Approximate values: calculated results with some random noise added.

As for the Zr_La–O_i pair in A-type La2O3, the (+/-) transition level above the valence band with approximate DFT-r2SCAN comes out at about 1.15 eV.
Method: approximate DFT-HSE06; property: (+/0) donor level above the valence band; structure: the Hf_Si–Mg_Si pair in β-Si3N4 (remark: the host may rearrange around Hf_Si–Mg_Si(+1)); value: 0.31 eV.
Going by approximate DFT-r2SCAN, the (0/-) acceptor level above the valence band for Cl on C's site next to interstitial F in 4H-SiC (P63mc) should be 2.09 eV.
Method: approximate DFT-HSE06; property: (2+/+) double donor level above the valence band; structure: the C_Ga–Si_Ga pair in alpha-GaN; value: about 2.3 eV.
Approximate DFT-HSE06 predicts the (-/2-) double acceptor level above the valence band for the Si_As–Si_As pair in cubic BAs to be 0.46 eV.
We report the approximate DFT-HSE06 (0/-) acceptor level above the valence band for the As_Si–F_C pair in 4H-SiC (P63mc, hexagonal) (remark: at or just beyond a band edge in HSE06) as about 3.95 eV.
In this work, the (-/3-) transition level above the valence band for C on N's site next to C on Si's site in beta-Si3N4 (P63/m) at the approximate PBE0 level is about 5.9 eV.
